Neural-network predictions for known or invented materials (not calculations):

With ML-HSE, we obtain for CaTl2F8 (C2/m) an estimated energy band gap of 4.5 eV.

With ML-HSEsol, we obtain for Zn7HgSr24O32 (P-42m) an estimated energy band gap of 2.8 eV.

Calculations on Cu2LiPSe4 (I-4) with ML-G0W0 with spin-orbit coupling yield an estimated energy band gap of 1.4 eV.

Calculations on PbTaKS3 (P-1) with ML-HSE yield an estimated energy band gap of 0.1 eV.

Calculations on SrLaAuSe3 (Cmcm) with ML-HSE yield an estimated energy band gap of 2.1 eV.

With ML-HSE, we obtain for TlBi15O8F32 (P1) an estimated energy band gap of 4.3 eV.

Calculations on S16Be7CeGeSi7Te32 (P-42m) with ML-HSEsol yield an estimated energy band gap of 0.4 eV.

With ML-HSE, we obtain for H2Ge2O3 (R3m) an estimated energy band gap of 5.6 eV.

With ML-HSE06+D3, we obtain for Cu2RuTi8Te (P2/c) an estimated energy band gap of 0.0 eV.

Calculations on V2MgO6 (Pnnm) with ML-HSE yield an estimated energy band gap of 3.5 eV.

Calculations on SnCd2ZnMg4S9 (P-3m1) with ML-HSE yield an estimated energy band gap of 1.2 eV.

With ML-HSE, we obtain for Cs2CrF5·4H2O (C2/c) an estimated energy band gap of 5.9 eV.

With ML-HSE, we obtain for Cu3Tl9Ta14As3S33 (P-4m2) an estimated energy band gap of 0.0 eV.

With ML-HSE, we obtain for GaSr2SbS5 (Cmc21) an estimated energy band gap of 1.9 eV.

With ML-HSE, we obtain for Pd2CrV4N3 (I41/a) an estimated energy band gap of 0.0 eV.

With ML-HSE, we obtain for Ga3In13Sb22 (P3m1) an estimated energy band gap of 0.4 eV.

Calculations on AlInSrSe4 (P4/nbm) with ML-HSE yield an estimated energy band gap of 2.7 eV.

Calculations on Sr2SeS (R-3m) with ML-evGW0 yield an estimated energy band gap of 4.3 eV.

Calculations on HfNa2GeO5 (P21/c) with ML-HSE yield an estimated energy band gap of 5.3 eV.

Calculations on AgBa2B5F20 (P-1) with ML-DD-RSH-CAM with spin-orbit coupling yield an estimated energy band gap of 10.3 eV.

With ML-HSE, we obtain for CsAlCl3·2H2O (Pcca) an estimated energy band gap of 6.4 eV.

With ML-HSE, we obtain for TiSnP2O8 (P21/m) an estimated energy band gap of 3.2 eV.

Calculations on H32C29S3N8 (P-1) with ML-HSE yield an estimated energy band gap of 3.0 eV.

With ML-HSE, we obtain for Sn2Te2Se (Pnma) an estimated energy band gap of 0.0 eV.